Surrogate-model predictions

With ML-estimated HSE06, we obtain for W substituting for Zr immediately neighbouring the Ta-on-Zr substitution in Hf0.5Zr0.5O2 in hafnia's polar orthorhombic form, with Hf and Zr in alternate (001) planes (remark: shallow levels aren't counted) a distance of the -2/-3 level below the conduction band of 0.56 eV.
With estimated HSE06, we obtain for a Cu interstitial beside an O vacancy in wurtzite BeO (P63mc) (remark: shallow levels aren't counted) a distance of the +1/0 level below the conduction band of 2.67 eV.
Calculations on Al on Si's site next to Zr on Si's site in β-Si3N4 with ML-HSE06 (remark: shallow levels aren't counted) yield a 0/-1 level below the conduction band minimum of 5.09 eV.
With ML-predicted HSE06, we obtain for the first-neighbour pair formed by a single F atom replacing N and Be at an interstitial site in wurtzite GaN (remark: shallow levels aren't counted) a transition level below conduction band (+2/0) of 0.26 eV.
With surrogate HSE06, we obtain for the 1NN complex of Cl occupying one Ge site with the F_Ge substitutional defect in germanium (remark: shallow levels aren't counted) an energy of the +1/0 transition below the conduction band bottom of 0.24 eV.
Calculations on bismuth replacing a carbon atom paired with sulfur on the carbon site in C (Fd-3m) with ML-HSE06 (remark: shallow levels aren't counted) yield a -1/-2 thermodynamic level below the CBM of 0.24 eV.
With surrogate HSE06, we obtain for substitutional Zn on the Mo site and a single S vacancy on neighbouring sites in bulk 2H-MoS2 (remark: shallow levels aren't counted) a -1/-2 level below the conduction band minimum of 0.48 eV.
With surrogate HSE06, we obtain for the Cu_Ce-Ce_i pair in ceria (CeO2) (remark: shallow levels aren't counted) a E_C − ε(0/-1) of 0.04 eV.
Calculations on B on Si's site next to Zn on Si's site in zinc-blende SiGe (F-43m) (an ordered alloy) with ML-predicted HSE06 (remark: shallow levels aren't counted) yield a transition level below conduction band (0/-1) of 1 eV.
With ML-predicted HSE06, we obtain for the Ga_Mg-Sc_Mg complex in MgO (Fm-3m) (remark: shallow levels aren't counted) a +2/0 level below the conduction band minimum of 1.4 eV.
With ML-HSE06, we obtain for a single Mg atom replacing Ga and Re on the Ga sublattice side by side in β-Ga2O3 (remark: shallow levels aren't counted) a +2/+1 level below the conduction band minimum of 2.34 eV.
With ML-estimated DFT-HSE06, we obtain for a defect pair of a Mn interstitial and a vanadium interstitial in zinc-blende InP (F-43m, #216) (remark: shallow levels aren't counted) a transition level below conduction band (+3/+2) of 1.1 eV.
With surrogate HSE06, we obtain for a nearest-neighbor pair of interstitial N and a F_i interstitial in corundum (Al2O3) (remark: shallow levels aren't counted) a +2/+1 thermodynamic level below the CBM of 6.81 eV.
Calculations on the nearest-neighbour pair of Re substituting for Si and C occupying one N site in orthorhombic Si2N2O with ML-predicted HSE06 (remark: shallow levels aren't counted) yield a CBM-referenced depth of ε(0/-1) of 2.17 eV.
Calculations on an interstitial K atom next to C at a site normally held by O in alpha-quartz GeO2 (P3121) with surrogate HSE06 (remark: shallow levels aren't counted) yield a E_C − ε(+3/+2) of 3.92 eV.
With ML-HSE06, we obtain for Ti on Hf's site next to interstitial Be in monoclinic HfO2 (remark: shallow levels aren't counted) a CBM-referenced depth of ε(+2/+1) of 2.68 eV.
Calculations on Al on the Ti sublattice adjacent to B occupying one Ti site in rutile TiO2 (P42/mnm) with ML-HSE06 (remark: shallow levels aren't counted) yield an energy of the +1/0 transition below the conduction band bottom of 2.88 eV.
With estimated HSE06, we obtain for a complex of a Si_W substitution and a vacancy on the tungsten site in 2H-WSe2 (P63/mmc) (remark: shallow levels aren't counted) a transition level below conduction band (-2/-3) of 0.15 eV.
Calculations on a copper atom at an interstitial site beside magnesium on the silicon site in α-quartz SiO2 (P3221) with estimated HSE06 (remark: shallow levels aren't counted) yield a -1/-3 transition level relative to the CBM (downward) of 0.29 eV.
With ML-estimated HSE06, we obtain for the C_O-Re_Sn pair in α-SnO (P4/nmm) (remark: shallow levels aren't counted) a +2/+1 level below the conduction band minimum of 0.2 eV.
Calculations on the nearest-neighbour pair of the Sn_Ga substitutional defect and Se substituting for As in zinc-blende GaAs with ML-estimated HSE06 (remark: shallow levels aren't counted) yield a depth of the +2/0 level below the CBM of 0.32 eV.
Calculations on Ca on Al's site next to Mn on Al's site in wurtzite AlN (P63mc) with ML-HSE06 (remark: shallow levels aren't counted) yield an energy of the 0/-1 transition below the conduction band bottom of 3.74 eV.